ScAs on GaN(000-1) by ML-DFT-r2SCAN => energy per unit interface area 1.10 J/m²
TaNi<sub>3</sub>/CdZnTe<sub>2</sub> (110) metal-semiconductor junction by ML-DFT-r2SCAN => energy per unit interface area 1.24 J/m²
V<sub>3</sub>Sn/CdSe (0001) metal-semiconductor junction by ML-DFT-r2SCAN => energy per unit interface area 0.48 J/m²
ScGe/GaN (000-1) metal-semiconductor junction by ML-DFT-r2SCAN => energy per unit interface area 0.28 J/m²
HfSi/GaSb (001) metal-semiconductor junction by ML-DFT-r2SCAN => energy per unit interface area 1.18 J/m²
HfIr<sub>3</sub>/Si (001) metal-semiconductor junction, with segregated B by ML-DFT-r2SCAN => energy per unit interface area 0.06 J/m²
TaIr<sub>3</sub>/InAlAs<sub>2</sub> (110) metal-semiconductor junction by ML-DFT-r2SCAN => energy per unit interface area 1.27 J/m²
Au/CdZnTe<sub>2</sub> (001) metal-semiconductor junction by ML-DFT-r2SCAN => energy per unit interface area 0.62 J/m²
ScIn3 on GaN(10-10) by ML-DFT-r2SCAN => energy per unit interface area 0.30 J/m²
NiAl/Ga<sub>2</sub>AsP (110) metal-semiconductor junction by ML-DFT-r2SCAN => energy per unit interface area 1.32 J/m²
Pd on CdSe(10-10) by ML-DFT-r2SCAN => energy per unit interface area 0.49 J/m²
Ni<sub>2</sub>B/InAlAs<sub>2</sub> (001) metal-semiconductor junction by ML-DFT-r2SCAN => energy per unit interface area 1.31 J/m²
ScPd/ZnTe (001) metal-semiconductor junction by ML-DFT-r2SCAN => energy per unit interface area 0.07 J/m²
NbAu2 on Cd2SeTe(001) by ML-DFT-r2SCAN => energy per unit interface area 0.94 J/m²
Au<sub>2</sub>Bi/3C-SiC (110) metal-semiconductor junction by ML-DFT-r2SCAN => energy per unit interface area 1.84 J/m²
VSi2 on ZnO(000-1) by ML-DFT-r2SCAN => energy per unit interface area 0.11 J/m²
MoRh<sub>3</sub>/InGaAs<sub>2</sub> (110) metal-semiconductor junction by ML-DFT-r2SCAN => energy per unit interface area 0.66 J/m²
Y<sub>5</sub>Sn<sub>3</sub>/4H-SiC (0001) metal-semiconductor junction by ML-DFT-r2SCAN => energy per unit interface area 1.59 J/m²
YGa<sub>2</sub>/Si (111) metal-semiconductor junction by ML-DFT-r2SCAN => energy per unit interface area 0.52 J/m²
RhTe/AlGaN<sub>2</sub> (0001) metal-semiconductor junction by ML-DFT-r2SCAN => energy per unit interface area 1.45 J/m²
Y3Si5 on AlSb(110) by ML-DFT-r2SCAN => energy per unit interface area 0.24 J/m²
Ni<sub>3</sub>Ge/H-terminated diamond (111) metal-semiconductor junction by ML-DFT-r2SCAN => energy per unit interface area 0.62 J/m²
Ni<sub>4</sub>B<sub>3</sub>/AlP (110) metal-semiconductor junction by ML-DFT-r2SCAN => energy per unit interface area 1.24 J/m²
Hf<sub>3</sub>Rh<sub>5</sub>/Ge (110) metal-semiconductor junction by ML-DFT-r2SCAN => energy per unit interface area 0.62 J/m²